ML estimates for real and hypothetical materials (not simulated directly)

cubic AgGa5S8 in F-43m, No. 216, interstitial S; ML-r²SCAN with HSE06 band edges (remark: further charges may be stable); (+/0) level relative to the valence band maximum 0.6 eV
Rh(111) on an InTaO4(−111) substrate; ML-r²SCAN+rVV10 with HSE06 band edges; electron injection barrier 2.3 eV
orthorhombic Ra2SnS4 in Pbam, No. 55; ML-r²SCAN+rVV10; formation energy from the elements -1.6 eV/atom
junction between InxGa1−xAs (x = 0.4375) and In0.5625Al0.4375As0.5P0.5 on In0.8125Ga0.1875As(001); ML-HSE06 + spin-orbit coupling (remark: this method failed a lab check); valence band lineup (In0.4375Ga0.5625As measured from In0.5625Al0.4375As0.5P0.5) 0.4 eV
orthorhombic KCuSe2 in Pmmm, No. 47; ML-r²SCAN+rVV10; elastic shear modulus 16 GPa
orthorhombic LiBe4N3 in Cmcm, No. 63, N-on-Be antisite; ML-r²SCAN with HSE06 band edges (remark: further charges may be stable); (0/−) level relative to the valence band maximum 2.2 eV
amorphous Sc12Se88; ML-r2SCAN (remark: a learned potential made the glass); static k value 10
tetragonal La2Pt9Zn in P4/mmm, No. 123; ML-r2SCAN; bulk elastic modulus 178 GPa
orthorhombic Ti3CaN in P222, No. 16, pair of Ca_Ti and Ti_Ca antisite defects, charge: 0; ML-r2SCAN; ΔE for site exchange of a nearby atom pair 2.1 eV
cubic NaMgSb (110) in F-43m, No. 216; ML-r2SCAN; VBM depth below vacuum 4.2 eV
Cd2Ti4Sb3 in R-3m; ML-r2SCAN; bulk elastic modulus 82 GPa
glassy Si0.63Al0.17B0.13Ca0.07O1.12N0.44; ML-r²SCAN+rVV10 (remark: a learned potential made the glass); mass density 2.6 g cm⁻³
glassy Si0.78Zr0.22O0.84N0.77; ML-r²SCAN+rVV10 (remark: a learned potential made the glass); mass density 3.4 g cm⁻³
glassy TiO2–CaO–Al2O3 (49.2 mol% TiO2, 43.9 mol% CaO, 7 mol% Al2O3); ML-r²SCAN with HSE06's shift (remark: a learned potential made the glass; this method failed a lab check); estimated band gap energy by the Tauc method 4.6 eV
tetragonal Y5Fe2Ag in I4/mcm, No. 140; ML-r2SCAN; estimated E_gap 0.0 eV
monoclinic K2TeO3 in P2_1/c, No. 14, K diffusion via vacancies, ion charge: 1, path: the easiest; ML-HSE06 on a learned potential's paths; diffusion energy barrier 0.4 eV
rhombohedral Bi in R-3m, No. 166, dilute As dopant; ML-r²SCAN+rVV10; solution energy relative to the elemental solute 0.3 eV
monolayer Bi2Se3 on Pb(100); ML-r²SCAN+rVV10 with HSE06 band edges (remark: this method failed a lab check); electron injection barrier -0.8 eV
Ta0.8Hf0.2O2.06N0.23/InSb interface; ML-r²SCAN with hybrid band edges (remark: a learned potential made the glass; this method failed a lab check); conduction band offset (Ta0.8Hf0.2O2.06N0.23 relative to InSb) 2.3 eV
orthorhombic Gd2Te2S (130) in Cmc2_1, No. 36; ML-r²SCAN+rVV10; VBM depth below vacuum 5.2 eV
Li3Sb(110)/trigonal SiO2(10-11) heterostructure, fit 4; ML-r²SCAN+rVV10 with HSE06 band edges; valence band lineup (Li3Sb measured from SiO2) 5.4 eV
LuVO4(110) on an Ag2SiO3(001) substrate; ML-r²SCAN+rVV10 (remark: this method failed a lab check); work of separation W_sep 1.2 J/m2
orthorhombic CoNi3 in Pmmm, No. 47; ML-PBEsol; elastic shear modulus 107 GPa
β-Al0.75In0.25GaO3/β-AlGaO3 on β-Al1.25In0.5Ga0.25O3(010); an ML model of a dielectric-dependent hybrid + spin-orbit coupling (remark: this method failed a lab check); conduction band lineup (β-AlGaO3 measured from β-Al0.75In0.25GaO3) 0.6 eV